Read every value below as a machine-learned estimate of what the stated method would give, not as a calculation or measurement. Some random noise has been added.

If ML-predicted r2SCAN+rVV10 is used for Os(0001) on C-terminated WC(0001) with 4.6 atoms of C per square nanometre trapped beneath the film (remark: this method has passed no lab check, and failed one on pairs that react), the resulting separation energy per unit area (after relaxation, impurity kept on the side that minimizes the energy) is 3.9 J/m².
We report the ML-predicted DFT-r2SCAN relaxed work of separation (impurity left on the energetically preferred surface) for Mo(110) on ZrC(110) with Zr at an areal density of 11.2 nm^-2 where the two meet (remark: not checked against measurements) as about 3.3 J/m².
We report the ML-predicted DFT-r2SCAN relaxed work of separation (impurity left on the energetically preferred surface) for the Mo(110)/tetragonal zirconia-structured ZrO₂(101) boundary decorated with an amount of F equivalent to 0.50 ML (remark: not checked against measurements) as 1.3 J/m².
The ML-predicted r2SCAN+rVV10 result for the work of separation after relaxation of Pt(111) on AlF₃(011̄2) with P at a coverage of 0.15 ML between them (remark: this method failed a lab check: a work of adhesion's change between two substrates) is 0.5 J/m².
Within ML-predicted r2SCAN+rVV10, the relaxed work of separation (impurity left on the energetically preferred surface) for Nb(110) on SrO-terminated SrTiO₃(001) with 7.2e14 B atoms per square centimetre between them (remark: this method failed a lab check: a work of adhesion's change between two substrates) comes to 1.7 J/m².
The entry for the Mo(110)/LaAlO₃(101̄4) junction incorporating 1.1e15 S atoms per square centimetre (remark: this method failed a lab check: a work of adhesion's change between two substrates) records the ML-predicted r2SCAN+rVV10 relaxed separation energy per unit area as 0.5 J/m².
At the ML-predicted r2SCAN+rVV10 level, the relaxed adhesion energy (work per area to split the interface, minimized over which surface keeps the impurity) for a film of Pd(111) on ZnO(101̄0) with Cl at a dose of 9.0e14 cm^-2 at the interface (remark: this method failed a lab check: a work of adhesion's change between two substrates) is 0.93 J/m².
The ML-predicted DFT-r2SCAN prediction for the relaxed adhesion energy (work per area to split the interface, minimized over which surface keeps the impurity) of the Ga(010)/rutile-structured TiO₂(110) stack with 4.4e14 atoms/cm² of P between the layers (remark: not checked against measurements) is 0.4 J/m².
Method: ML-predicted DFT-r2SCAN; property: relaxed work of separation (impurity left on the energetically preferred surface); structure: Tl(0001) in contact with Si₂N₂O(110) across an interface containing a sheet density of 1.4e15 F atoms per cm² (remark: not checked against measurements); value: 1.3 J/m².
Method: ML-predicted r2SCAN+rVV10; property: interfacial work of separation; structure: Y(0001) on Mo-terminated Mo₂B(001) with B at 1.50 monolayer coverage trapped beneath the film (remark: this method has passed no lab check, and failed one on pairs that react); value: 4.8 J/m².
The entry for the interface between Ru(0001) and V-terminated VB₂(0001) containing 3.7 H atoms per square nanometre (remark: this method has passed no lab check, and failed one on pairs that react) records the ML-predicted r2SCAN+rVV10 work of separation as about 5.0 J/m².
Next is Rh(111) bonded to corundum-structured Al₂O₃(0001) with 6.4 atoms of B per square nanometre in between (remark: this method failed a lab check: a work of adhesion's change between two substrates), where ML-predicted r2SCAN+rVV10 puts the film-substrate work of separation (including relaxation, with the impurity remaining on the surface where it is more stable) at about 3.0 J/m².
